| formula | method | remark | Schottky barrier height for electrons [eV] |
|---|---|---|---|
| In4Se3 (010) covered by Al (100) | ML-r2SCAN+rVV10 with HSE06 band edges | this method failed a lab check | 0.2 |
| Cu3NbSe4 (100) covered by Nb2C (201) | ML-r2SCAN+rVV10 with HSE06 band edges | this method failed a lab check | 0.8 |
| Te4O9 (0001) covered by β-Co (111) | ML-r2SCAN+rVV10 with HSE06 band edges | this method failed a lab check | 0.8 |
| GaAs (110) covered by TiAl3 (001), lattice match 2 | ML-r2SCAN+rVV10 with HSE06 band edges | this method failed a lab check | 0.6 |
| ZnO (10-10) covered by MgAu (110) | ML-r2SCAN+rVV10 with HSE06 band edges | this method failed a lab check | 0.0 |
| BeSiN2 (100) covered by Zr (0001) | ML-r2SCAN+rVV10 with HSE06 band edges | this method failed a lab check | 3.0 |
| GaP (100) covered by Ta (110) | ML-r2SCAN+rVV10 with HSE06 band edges | this method failed a lab check | 1.4 |
| cubic ZnS (100) covered by Ag2F (10-10) | ML-r2SCAN+rVV10 with HSE06 band edges | this method failed a lab check | 2.3 |
| Ag2SiS3 (001) covered by Nb2AlC (0001) | ML-r2SCAN+rVV10 with HSE06 band edges | this method failed a lab check | 0.9 |
| P4/nmm ZrS(001) on P63mc ZnO(11-20) | ML-r2SCAN+rVV10 with HSE06 band edges | this method failed a lab check | -0.3 |
| AgAlO2 (10-10) covered by PtSi (101) | ML-r2SCAN+rVV10 with HSE06 band edges | this method failed a lab check | 0.9 |
| NaI (100) covered by V3B4 (110) | ML-r2SCAN+rVV10 with HSE06 band edges | this method failed a lab check | 1.7 |
| Ba2In2O5 (100) covered by ScNi2 (110) | ML-r2SCAN+rVV10 with HSE06 band edges | this method failed a lab check | -0.1 |
| BAs (110) covered by TiSb2 (101) | ML-r2SCAN+rVV10 with HSE06 band edges | this method failed a lab check | 1.3 |
| Fm-3m PtSn2(111) on I4/mmm Ba2PbO4(001) | ML-r2SCAN+rVV10 with HSE06 band edges | this method failed a lab check | -0.1 |
| Bi2Te3 (0001) covered by Ru (0001) | ML-r2SCAN+rVV10 with HSE06 band edges | this method failed a lab check | -0.8 |
| Bi2GeO5 (100) covered by Pd2B (101) | ML-r2SCAN+rVV10 with HSE06 band edges | this method failed a lab check | 0.9 |
| BaWO4 (101) covered by Mo2C (010) | ML-r2SCAN+rVV10 with HSE06 band edges | this method failed a lab check | 1.2 |
| I4/mmm VNi3(112) on P4/mbm RbAlF4(001) | ML-r2SCAN+rVV10 with HSE06 band edges | this method failed a lab check | 5.6 |
| hexagonal CdSe (10-10) covered by CoPt (001) | ML-r2SCAN+rVV10 with HSE06 band edges | this method failed a lab check | 0.1 |
| SiGe (110) covered by WN (0001) | ML-r2SCAN+rVV10 with HSE06 band edges | this method failed a lab check | 0.6 |
| Cu2O (110) covered by Mg (10-10) | ML-r2SCAN+rVV10 with HSE06 band edges | this method failed a lab check | 0.5 |
| P63/mmc V2AlC(10-10) on Fdd2 TiP2S6(110) | ML-r2SCAN+rVV10 with HSE06 band edges | this method failed a lab check | 0.5 |
| BeO (11-20) covered by CrO2 (100) | ML-r2SCAN+rVV10 with HSE06 band edges | this method failed a lab check | 5.6 |
| KN3 (100) covered by ZrN (100) | ML-r2SCAN+rVV10 with HSE06 band edges | this method failed a lab check | 0.9 |
| AgInS2 (110) covered by Cu (100) | ML-r2SCAN+rVV10 with HSE06 band edges | this method failed a lab check | 0.0 |
| Na2PtO2 (011) covered by HfIr3 (100), lattice match 4 | ML-r2SCAN+rVV10 with HSE06 band edges | this method failed a lab check | 1.6 |
| LaOF (001) covered by Pt (100) | ML-r2SCAN+rVV10 with HSE06 band edges | this method failed a lab check | 4.3 |
| Im-3m Nb(100) on I-42d CuAlS2(101) | ML-r2SCAN+rVV10 with HSE06 band edges | this method failed a lab check | 1.4 |
| BaO2H2 (001) covered by Y3Ge5 (011) | ML-r2SCAN+rVV10 with HSE06 band edges | this method failed a lab check | 2.4 |
| BaMg2As2 (0001) covered by Ti (0001) | ML-r2SCAN+rVV10 with HSE06 band edges | this method failed a lab check | 0.2 |
| Pm-3m VTc(100) on F-43m GaSb(100) | ML-r2SCAN+rVV10 with HSE06 band edges | this method failed a lab check | 0.6 |